{"formula": "Sr3Al2O6 (tristrontium aluminate)", "sg": "I4/mmm, tetragonal", "xc": "ML-r2SCANh", "optical dielectric constant": 3.31}
{"formula": "Sr2CaTeO6", "sg": "C2/m", "case": "Sr on Ca's site, in the growth that favours it most", "xc": "ML-r2SCAN with HSE06 band edges", "remark": "further charges may be stable", "formation energy ΔE_f with the Fermi level at the center of the bandgap [eV]": 0.40}